Estimates for ideal, clean interfaces

Compound  Method  Remark  Ideal work of separation [J m⁻²]
Nb(110) on BeO(11−20) (wurtzite structure)  ML-r²SCAN+rVV10  this method failed a lab check: a work of adhesion's change between two substrates  1.3
Pm-3n V3Sb(111) on Fm-3m Ca(111)  ML-r²SCAN+rVV10  -  2
Ce(001)/tetragonal zirconia-structured HfO₂(101)  ML-r²SCAN+rVV10  this method failed a lab check: a work of adhesion's change between two substrates  1.9
TaB₂(0001) (P6/mmm) covered by MnPd(101) (P4/mmm)  ML-r²SCAN+rVV10  -  4
Fm-3m K2O(110) on P42/ncm AuI(001)  ML-r²SCAN+rVV10  -  0.5
Fd-3m YIr2(110) on Fm-3m MgSe(100)  ML-r²SCAN+rVV10  this method failed a lab check: work of separation  1.8
ZnGa₂O₄(100) (Fd3̄m) covered by KN₃(001) (I4/mcm)  ML-r²SCAN+rVV10  -  1.3
P-3m1 MgI2(0001) on C2/c BiVO4(010)  ML-r²SCAN+rVV10  -  0.2